Approximate values from a learned model for materials that may not exist (not calculations)

Calculations on Mg$_4$Zr$_5$ (No. 139) with ML-r²SCAN yield a ΔH$_f$ of 0.04 eV atom⁻¹.

Calculations on SrTi3SiN2 (I4/m) with ML-r²SCAN yield a ΔH$_f$ of -1.24 eV atom⁻¹.

Calculations on Zr$_{11}$Ta$_5$N$_{16}$ (No. 107) with ML-PBEsol yield a ΔH$_f$ of -1.68 eV atom⁻¹.

With ML-r2SCAN+rVV10, we obtain for C$_{10}$H$_{14}$O (No. 36) a ΔH$_f$ of -0.14 eV atom⁻¹.

Calculations on CsBa$_2$MgNiV$_3$O$_{12}$ (No. 9) with ML-r2SCAN+U yield a ΔH$_f$ of -2.69 eV atom⁻¹.

With ML-r²SCAN, we obtain for Sc$_8$Ti$_8$Zn$_2$Sn$_2$N$_{11}$ (No. 187) a ΔH$_f$ of -1.62 eV atom⁻¹.

With ML-r²SCAN, we obtain for Ho$_2$CuGe$_6$ (No. 38) a ΔH$_f$ of -0.44 eV atom⁻¹.

With ML-r²SCAN, we obtain for IrInP$_6$ (No. 201) a ΔH$_f$ of -0.30 eV atom⁻¹.

With ML-r²SCAN, we obtain for PaOsVO (No. 15) a ΔH$_f$ of -1.54 eV atom⁻¹.

Calculations on HoAgTe$_2$ (No. 113) with ML-HSEsol yield a ΔH$_f$ of -1.09 eV atom⁻¹.

Calculations on Rb3SbSe4 (Pnma) with ML-r2SCAN+rVV10 yield a ΔH$_f$ of -1.04 eV atom⁻¹.

Calculations on Ti$_2$TeO$_2$(OH)$_2$·4H$_2$O (No. 2) with ML-r2SCAN+rVV10 yield a ΔH$_f$ of -1.49 eV atom⁻¹.

Calculations on TaCo$_4$Ga$_3$ (No. 139) with ML-r²SCAN yield a ΔH$_f$ of -0.25 eV atom⁻¹.

With ML-rev-vdW-DF2, we obtain for Sr$_7$SiGe$_3$N$_{10}$ (No. 60) a ΔH$_f$ of -0.92 eV atom⁻¹.

With ML-r2SCAN+rVV10, we obtain for Rb$_2$CdBr$_3$Cl (No. 71) a ΔH$_f$ of -1.69 eV atom⁻¹.

Calculations on Li2GeZn3O6 (P31m) with ML-r2SCAN+rVV10 yield a ΔH$_f$ of -1.87 eV atom⁻¹.